SiC₀.₀₃₃N₀.₀₇₈ glass (2.412 g/cm3) by ML-r²SCAN+rVV10 (remark: a learned potential made the glass; the potential biases the coordination) → CN_avg 3.9
AgTa₃N (Cmcm, no. 63) by ML-DFT-r2SCAN → bandgap calculated with spin–orbit coupling (SOC) 0.00 eV
Si(111) contacted by V₂C, with interfacial B by ML-r²SCAN with HSE06 band edges (remark: this method failed a lab check) → p-SBH 0.53 eV
TiAcNaO₄(001) surface (P4/nmm, no. 129) by ML-DFT-r2SCAN → predicted surface gap 2.99 eV
Rh₂MgKP₂ (Pmc2₁, no. 26) by ML-DFT-r2SCAN → density of states at the Fermi energy including spin-orbit interaction 0.392 per eV per atom
Ti₂Cd₂CaO₇ (Imm2, no. 44) by ML-DFT-r2SCAN → m*h,∥c 2.92 m₀
AlLiP₂S₆ (C2/c, no. 15) by ML-r²SCAN+SOC → valence-band spin-splitting coefficient α 0.0000 eV Å
SnMg₂GeTe₄ (P1̄, no. 2) by ML-r²SCAN shifted to the HSE06 gap+SOC → long-wavelength refractive index 3.79
CuLi₂SrF₆ (P2₁/c, no. 14) by ML-DFT-r2SCAN → longitudinal sound velocity vL 5.01 km s⁻¹
SrLaReN4 (P21/m) by ML-r²SCAN shifted to the HSE06 gap → ideal solar cell efficiency for a 0.5 μm thick absorber with direct absorption only 1.0 %
Co3Ni3Rh (P63/m) by ML-DFT-r2SCAN → density of states at the Fermi energy including spin-orbit interaction 0.86 per eV per atom
Ru2InGe (Cmcm) by ML-DFT-r2SCAN → imaginary dielectric function ε2 (interband only) at 5 eV 9.8
Os₇Ho₂C (Imma, no. 74) by ML-DFT-r2SCAN (remark: 4f moments left out) → Js 0.028 T
GaHoO₃ (Cm, no. 8) by ML-DFT-HSE06 → birefringence δ 0.041
Ba3CaNb2O9 (P-3m1), (01-11) surface by ML-DFT-r2SCAN → directionally averaged tensile surface stress 0.45 N/m
PbSrCa₂O₆ (P2₁/c, no. 14) by ML-DFT-r2SCAN → crystal density 5.46 g cm⁻³